| Formula | Space group | System | Functional | Remark | Result |
|---|---|---|---|---|---|
| MnFe2Cl8 | C2/m, no. 12 | - | ML-r²SCAN+U+rVV10 | - | hole effective mass mh* 10.0 m_0 |
| MgTe0.8125S0.1875/MgSe heterostructure, strained to In0.8125Al0.1875As (001) | - | - | ML-HSE06 + spin-orbit coupling | this method failed a lab check | VBO (MgS0.1875Te0.8125 relative to MgSe) 1.20 eV |
| BaNi4Si (110) surface | Cmmm, no. 65 | - | ML-DFT (r2SCAN) | - | O adsorption energy (r2SCAN) -1.36 eV |
| CuMg2InS4 | I-42m | F on S's site | ML-hybrid DFT (HSE06) | further charges may be stable | (+1/0) donor level above the valence band 1.57 eV |
| La6MnSn2Te14 | Pmm2, no. 25 | - | ML-r²SCAN and PBEsol+U | - | static εr 23.8 |
| P4O8 (001) surface | C2/c, no. 15 | from the bulk band edges | ML-DFT (r2SCAN) | - | ionization potential (IP) 7.60 eV |
| GaTe | P63/mmc, no. 194 | F at the Te position (F_Te), in the growth environment that most promotes this defect | ML-r²SCAN+rVV10 with HSE06 band edges | further charges may be stable | E_form (EF at midgap) 1.60 eV |
| MnCo5Fe4 | P4/mmm | - | ML-DFT (r2SCAN) | - | elastic shear modulus 125 GPa |
| InAsS4 | I-4, no. 82 | - | ML-DFT (r2SCAN) | - | clamped-ion dielectric permittivity ε(∞) 5.45 |
| Ga0.6875In0.3125P/Ga0.75Al0.25As heterostructure, strained to Al0.5625Ga0.4375As (110) | - | - | ML-HSE06 + spin-orbit coupling | this method failed a lab check | VBO (In0.3125Ga0.6875P relative to Al0.25Ga0.75As) -0.28 eV |
| a-La0.86Hf0.14O1.57 | - | - | ML-r²SCAN+rVV10 | a learned potential made the glass | Young's modulus of elasticity 84 GPa |
| BaBiCuSe3 | P21/m | - | ML-r²SCAN+rVV10 | - | predicted band gap 0.90 eV |